All values below are estimates from a machine-learned model of what the named method would give, not calculations or measurements. Some random noise has been added.

With the ML-r2SCAN functional, the energy of segregation (dopant at the optimal interface site minus dopant in the semiconductor) for one Se atom in place of a host Si atom located at the Si(001)/amorphous Mg0.8Al0.2O1.1 boundary (remark: an idealized interface; a learned potential made the glass) works out to -0.7 eV.
Density functional theory with ML-HSE06 puts the binding energy (drop in energy from two distant neutral defects to one neutral pair) for an extra Sc atom between lattice sites directly beside Si occupying one O site in CeO2 at about 1.4 eV.
The ML-HSE06 result for the neutral-pair binding energy of one Sc atom in place of a host W atom with As at a site normally held by S as its nearest neighbour in monolayer WS2 is about 0.7 eV.
Next is a layer of TiN(001) on a substrate of caesium chloride-type RuSi(110) with Al impurities at 6.5e14 cm⁻² sandwiched between them (remark: not checked against measurements), where ML-r2SCAN puts the relaxed separation work at 1.4 J/m2.
If ML-HSE06 is used for SiGe, ordered as zinc blende (the real alloy is random) containing the As_Si substitutional defect and one Sn atom in place of a host Ge atom as nearest neighbours, the resulting complex binding energy (sum of the two neutral formation energies minus that of the neutral pair) is 0.3 eV.
If you need the work of adhesion (energy per area to part the interface into relaxed surfaces, leaving the impurity where the energy is lower) for Ru(0001) in contact with Pd-ended delafossite-type PdCoO2(0001) across an interface containing 1.3e15 H atoms per square centimetre (remark: not checked against measurements), ML-r2SCAN gives about 3.0 J/m2.
Evaluating the interfacial work of separation (both surfaces relaxed, impurity retained by the one that binds it more strongly) for Cr(110) on MgO(001) (rock salt structure) with 8.8 O atoms per square nanometre trapped beneath the film (remark: not checked against measurements) with ML-r2SCAN gives 0.7 J/m2.
The predicted relaxed adhesion energy (work per area to split the interface, minimized over which surface keeps the impurity) for RuO2(110) (rutile structure) covered first with 5.1 atoms/nm² of N and then with Ni(001) (remark: not checked against measurements), using ML-r2SCAN, is 1.5 J/m².
We consider the Au(111)/C40-type TaSi2(10-11) interface with 4.5 S atoms per square nanometre (remark: this method has passed no lab check, and failed one on pairs that react), for which the ML-r2SCAN+rVV10 relaxed work of adhesion is 0.7 J/m2.
As for Au occupying one Si site paired with La on the Ge sublattice at nearest-neighbour distance in SiGe, ordered as zinc blende (the real alloy is random) (remark: all defects neutral), the defect-pair binding energy with ML-HSE06 comes out at about 1.5 eV.
